| formula | symmetry | case | functional | remark | acceptor ionization energy (0/1−) [eV] |
|---|---|---|---|---|---|
| ordered GaAs0.875P0.125 | F-43m | Ta dopant on a Ga site | ML-DFT-HSE06 | further charges may be stable | 1.5 |
| ZnZrN2 | P3m1 | Se on N's site | ML-DFT-HSE06 | further charges may be stable | 2.9 |
| CdHfO4·F2O | P-1 | Hf on the Cd site | ML-DFT-HSE06 | further charges may be stable | 4.0 |
| Al2La4O9 | P21/c | Mg dopant on an Al site | ML-DFT-HSE06 | further charges may be stable | 0.8 |
| PdGeO4 | C2/m | N dopant on an O site | ML-r2SCAN+rVV10 with HSE06 band edges | further charges may be stable | 2.2 |
| Y3NTe3 | Imm2 | missing N atom | ML-DFT-HSE06 | further charges may be stable | 1.8 |
| CdBi2GeO6 | P21/c | As dopant on a Ge site | ML-r2SCAN with HSE06 band edges | further charges may be stable | 3.0 |
| PtAs2 | Pa-3 | Ga on As's site | ML-DFT-HSE06 | further charges may be stable | 0.1 |
| AgAlTe2 | I-42d | Mg on Al's site | ML-r2SCAN+rVV10 with HSE06 band edges | further charges may be stable | 0.1 |
| Na2SbAlO4 | P3m1 | missing Na atom | ML-r2SCAN with HSE06 band edges | further charges may be stable | 1.2 |
| SrSnO3 (strontium stannate) | I4/mcm | Li dopant on a Sr site | ML-DD-RSH-CAM | further charges may be stable | 1.9 |
| Si3N4 | R-3 | interstitial N | ML-r2SCAN with HSE06 band edges | further charges may be stable | 2.6 |